At the ML-r2SCAN meta-GGA level, Sc3Zn2Ga (P4/mmm) shows a G-modulus of 49 GPa.
At the ML-r2SCAN+rVV10 level, bilayer Cu2P4S3Te2 (remark: this method failed a lab check) shows a reversible work of separation per unit interface area of 0.303 J m-2.
According to ML-r2SCAN+rVV10, Fe8RbScSe13Zn (C2) has an electron band mass of 6.1 m_e.
According to ML-r2SCAN+rVV10, a-SbSeS (atomic ratio Sb:Se:S = 45:26:29) (remark: a learned potential made the glass) has a gravimetric density of 4.78 g/cc.